Estimated by a model fitted to DFT

ML-predicted r2SCAN+rVV10 run on Fm-3m AcH2(111) on Pmmm KAuO2(001) (remark: this method failed a lab check: work of separation) finished: work of separation (WoS) = 0.1 J m-2
ML-predicted r2SCAN+rVV10 run on Pm-3m LaPb3(110) on R-3c GaF3(01-12) (remark: this method failed a lab check: work of separation) finished: work of separation (WoS) = 1.16 J m-2